1. AlGa7N8 (Cm): ML-DFT (r2SCAN) electronic polarisability 24.7 Å³ per formula unit
2. BaK2O4 (Pbcm): ML-hybrid DFT (HSE06) electronic polarisability 11.0 Å³ per formula unit
3. Ca2TeS (I-42d): ML-hybrid DFT (HSE06) electronic polarisability 16.5 Å³ per formula unit
4. Ba2Sr2Bi2S (I4/mmm): ML-hybrid DFT (HSE06) electronic polarisability 45.8 Å³ per formula unit
5. YGe2TaO8 (I-4m2): ML-hybrid DFT (HSE06) electronic polarisability 16.6 Å³ per formula unit
6. Y2ZrMoO8 (I-4): ML-hybrid DFT (HSE06) electronic polarisability 18.2 Å³ per formula unit
7. Ge2MnO4 (I4/mmm): ML-r²SCAN+U and PBEsol+U electronic polarisability 12.1 Å³ per formula unit
8. Ca8Cd4Sb3As4P (Iba2): ML-hybrid DFT (HSE06) electronic polarisability 74 Å³ per formula unit
9. LiCu2VS4 (P-42m): ML-DFT (r2SCAN) electronic polarisability 24.0 Å³ per formula unit
10. ZnInGaO3S (P1): ML-r²SCAN and r²SCAN+rVV10 electronic polarisability 13.5 Å³ per formula unit
11. Na3SiAg3OsF14 (P4/mbm): ML-DFT (r2SCAN) electronic polarisability 21.4 Å³ per formula unit
12. K4Mn2O5 (Fddd): ML-r²SCAN+U and HSE06 electronic polarisability 18.4 Å³ per formula unit
13. HfMo2O8 (P-3m1): ML-hybrid DFT (HSE06) electronic polarisability 18.5 Å³ per formula unit
14. CsKCo2Rh2F12 (P312): ML-r²SCAN+U and HSE06 electronic polarisability 21.8 Å³ per formula unit
15. TiNF (R-3m): ML-r²SCAN and r²SCAN+rVV10 electronic polarisability 5.29 Å³ per formula unit
16. SrTiSiO5 (C2/c): ML-DFT (r2SCAN) electronic polarisability 11.9 Å³ per formula unit